Estimated by a model fitted to DFT

Calculations on Im-3m Li(110) on Fm-3m VN(100) with ML-predicted r2SCAN+rVV10 yield a work of separation W$_{sep}$ of 1.86 J m⁻².

With ML-predicted r2SCAN+rVV10, we obtain for Ru(10-11) with a Lu(10-10) overlayer a work of separation W$_{sep}$ of 4.52 J m⁻².

Calculations on TiRu(110) with a Ta$_{5}$Si$_{3}$(110) overlayer with ML-predicted r2SCAN+rVV10 yield a work of separation W$_{sep}$ of 4.63 J m⁻².

With ML-predicted r2SCAN+rVV10, we obtain for AgAuF$_{4}$(100) with a SrTiO$_{3}$(100) overlayer a work of separation W$_{sep}$ of 1.07 J m⁻².